Approximate values from a learned model for materials that may not exist (not simulated directly):

formula, space group, system, method, result
BaCu₂Si, R3m, (101̄4) surface, an ML model of the study of adsorption in HSE06 (starting from r²SCAN+rVV10's structures), hybrid-DFT (HSE06) adsorption energy for *S -2.35 eV
GeNbNi, Cmcm, (010) surface, ML-RPBE, O adsorption energy (RPBE) -0.72 eV